Estimates for ideal, clean interfaces

Pb(111) coating on Zr-terminated SrZrO3(101) (orthorhombic perovskite structure) / ML-predicted r2SCAN+rVV10 (remark: this method failed a lab check: a work of adhesion's change between two substrates) / work of separation: 0.6 J/m²
film of ZnS(110) (F-43m) on Te2O5(001) (P2_1) / ML-predicted r2SCAN+rVV10 / work of separation: 0.81 J/m²
film of W2C(010) (Pbcn) on V3S(101) (I-42m) / ML-predicted r2SCAN+rVV10 / work of separation: 5.15 J/m²
I4/mmm In(101) on Fm-3m K2O(111) / ML-predicted r2SCAN+rVV10 (remark: this method failed a lab check: work of separation) / work of separation: 0.4 J/m²